A fitted model's guesses.

* ZrHgBi2 [P4/nmm], (103) surface: ML-r²SCAN vacuum work function 4.18 eV
* non-crystalline 52.2Al2O3–21.7Li2O–26.1SrO (mol%): ML-r2SCAN+rVV10 (remark: a learned potential made the glass) tensile modulus 97 GPa
* HgZnS (Hg fraction 0.3125)/In0.5Al0.125Ga0.375As heterojunction, strained to GaAs (001): ML-HSE06 + SOC (remark: this method failed a lab check) VBO (Hg0.3125Zn0.6875S relative to In0.5Al0.125Ga0.375As) -1.17 eV
* ordered Zr0.5Ti1.5CS [P3m1]: ML-r²SCAN bulk modulus K 185 GPa
* Gd2Ti6Ni3O14 [I4/mmm]: ML-HSE predicted band gap 0.47 eV
* ordered Mg0.5Cd0.5As2 [P2221]: ML-r²SCAN static dielectric constant κ 12.3
* Zn2SnSiP4 [Pmn21], at 300 K: ML-r²SCAN lattice thermal conductivity κl in the absence of isotopic disorder 28.7 W m⁻¹ K⁻¹
* (10-16) MnFe7Si4 surface [P-3m1]: ML-r²SCAN surface energy σ 2.03 J/m²
* amorphous Zr72Fe19Bi9: ML-r²SCAN (remark: a learned potential made the glass) E_form -0.01 eV atom⁻¹
* TiNb3Cu4Ge4 [Cm]: ML-r2SCAN, quasi-harmonic to first order average linear CTE at 300 K (r2SCAN) 9.5 10⁻⁶/K
* ML WSi2N4 contacted by AuIn2(111): ML-r2SCAN+rVV10 work of adhesion W_adh for rigid separation 0.30 J/m²
* (130) TlAgTe surface [Cmcm]: ML-r2SCAN+rVV10 IP 4.51 eV
* non-crystalline Al0.74Zr0.26O1.511N0.08: ML-r²SCAN (remark: a learned potential made the glass) ε(0) 12.5
* non-crystalline C92H8 (density 3.468 g/cm³): ML-r2SCAN+rVV10 (remark: a learned potential made the glass) E_form 0.54 eV atom⁻¹
* non-crystalline Ga31Se69: an ML model of a learned potential mass per unit volume 4.46 g/cm3
* non-crystalline 58.5Al2O3–37.4WO3–4.1Ta2O5 (mol%): ML-r²SCAN (remark: a learned potential made the glass) ε(0) 9.2
* Ge(111) with a TiZn2 overlayer: ML-r2SCAN with HSE06 band edges (remark: this method failed a lab check) ΦBn 0.49 eV
* barium yttrium tantalate [P31m]: ML-r²SCAN formation energy -3.46 eV atom⁻¹
* Mg2HfIn4 [Cmmm]: ML-r²SCAN shear modulus of elasticity 29.4 GPa
* non-crystalline Ge35Te40Se25: ML-r2SCAN with HSE06's shift (remark: a learned potential made the glass; this method failed a lab check) predicted band gap energy by the Tauc method 0.71 eV
* GaP(110) with a Nb3Ga overlayer: ML-r²SCAN interface energy 0.40 J/m²
* (100) Y6Mg5Ir surface [Cmmm]: ML-r²SCAN vacuum work function 3.43 eV
* Na3AlN2 [Ibam]: ML-r²SCAN static dielectric constant κ 10.6
* BaRaSrO3 [P21]: ML-r²SCAN high-frequency dielectric constant ε∞ 3.81
* non-crystalline Ge0.69Y0.16Al0.15O1.144N0.467: ML-r²SCAN (remark: a learned potential made the glass) E_form -2.00 eV atom⁻¹
* Cu3Ga3Al [R3m], (11-23) surface: ML-RPBE DFT (RPBE) adsorption energy for H* 0.07 eV
* LiFeS2 [C2/c]: ML-r2SCAN+rVV10 electron effective mass m* 3.2 mₑ
* monolayer PdSe2 on VTe2: ML-r2SCAN+rVV10 work of adhesion W_adh for rigid separation 0.27 J/m²
* BiAu5S4 [P-1], interstitial Au: ML-DD-RSH-CAM (remark: further charges may be stable) donor level (1+/0) above Ev 1.28 eV
* SrRh3Zn2 [Cmmm], (511) surface: ML-r2SCAN+rVV10 surface energy σ 1.65 J/m²
* aluminum [P63/mmc], isolated Sn solute atom: ML-r²SCAN solution energy relative to the elemental solute 1.09 eV
* PbMn2O6 [C2/m]: ML-r2SCANh (remark: without LO-TO splitting) highest optical phonon frequency at Γ 681 cm-1